Machine-learning estimates, not calculations

When LiGa(111) (Fd-3m) on CuPN2(110) (I-42d) is calculated with ML-predicted r2SCAN+rVV10 (remark: this method failed a lab check: work of separation), the work of separation is 1.95 J/m².

When InI(010) (Cmcm) on K2SiF6(111) (Fm-3m) is calculated with ML-predicted r2SCAN+rVV10, the work of separation is 0.2 J/m².

We ran ML-predicted r2SCAN+rVV10 on AgAlO2(10-10) (P6_3/mmc) on MgH2(110) (P4_2/mnm) and found that its work of separation is 1.42 J/m².

We ran ML-predicted r2SCAN+rVV10 on Ti2O(01-11) (P-3m1) on Sr(10-11) (P6_3/mmc) and found that its work of separation is 1.27 J/m².

When ZrN(100) (Fm-3m) on CuSe2(101) (Pnnm) is calculated with ML-predicted r2SCAN+rVV10, the work of separation is 2.17 J/m².

When P-3m1 Zr5Te6(10-10) on Pbcn Mo2C(101) is calculated with ML-predicted r2SCAN+rVV10, the work of separation is 2.7 J/m².

We ran ML-predicted r2SCAN+rVV10 on a Mo(110)/C54-structured TiSi2(010) stack (remark: this method has passed no lab check, and failed one on pairs that react) and found that its work of separation is 4.23 J/m².

When NdHg(111) (Pm-3m) on Au(100) (Fm-3m) is calculated with ML-predicted r2SCAN+rVV10, the work of separation is 2.54 J/m².

When ZrTe3(001) (P2_1/m) on NaLuS2(10-14) (R-3m) is calculated with ML-predicted r2SCAN+rVV10 (remark: this method failed a lab check: work of separation), the work of separation is 0.4 J/m².

When Hf3Te2(001) (I4/mmm) on FeAs2(101) (Pnnm) is calculated with ML-predicted r2SCAN+rVV10 (remark: this method failed a lab check: work of separation), the work of separation is 0.51 J/m².

When NdHg(111) (Pm-3m) on Cr3C(010) (Pnma) is calculated with ML-predicted r2SCAN+rVV10, the work of separation is 3.55 J/m².

When TiSe2(0001) (P-3m1) on Ba4As2O(101) (I4/mmm) is calculated with ML-predicted r2SCAN+rVV10 (remark: this method failed a lab check: work of separation), the work of separation is 0.71 J/m².

When ThTe(110) (Pm-3m) on YP(100) (Fm-3m) is calculated with ML-predicted r2SCAN+rVV10, the work of separation is 1.13 J/m².

We ran ML-predicted r2SCAN+rVV10 on Pnma GeSe(100) on R-3c AlF3(01-12) and found that its work of separation is 0.2 J/m².

When Pm-3m Pd3Sn(100) on P-421m BaTe3(001) is calculated with ML-predicted r2SCAN+rVV10 (remark: this method failed a lab check: work of separation), the work of separation is 1.93 J/m².

When Im-3m Nb(100) on P213 RuGe(100) is calculated with ML-predicted r2SCAN+rVV10 (remark: this method failed a lab check: work of separation), the work of separation is 4.47 J/m².

When V5Si3(100) (I4/mcm) on Ba2SnO4(001) (I4/mmm) is calculated with ML-predicted r2SCAN+rVV10 (remark: this method failed a lab check: work of separation), the work of separation is 1.52 J/m².

When YSi(111) (Cmcm) on MnPt(001) (P4/mmm) is calculated with ML-predicted r2SCAN+rVV10, the work of separation is 3.02 J/m².

We ran ML-predicted r2SCAN+rVV10 on Fd-3m LaRh2(110) on F-43m ZnSe(110) (remark: this method failed a lab check: work of separation) and found that its work of separation is 1.71 J/m².

We ran ML-predicted r2SCAN+rVV10 on Bi2In4S9(100) (P2_1/m) on Dy2O2Te(103) (I4/mmm) and found that its work of separation is 0.61 J/m².

When CoSn(10-10) (P6/mmm) on Pd4S(001) (P-42_1c) is calculated with ML-predicted r2SCAN+rVV10, the work of separation is 3.59 J/m².

When Pm-3m LaZn(110) on Cmcm NiB(010) is calculated with ML-predicted r2SCAN+rVV10, the work of separation is 2.86 J/m².

When YB6(111) (Pm-3m) on Nb5Si3(110) (I4/mcm) is calculated with ML-predicted r2SCAN+rVV10, the work of separation is 3.09 J/m².

We ran ML-predicted r2SCAN+rVV10 on NiSb(10-11) (P6_3/mmc) on TmIn3(110) (Pm-3m) and found that its work of separation is 2.3 J/m².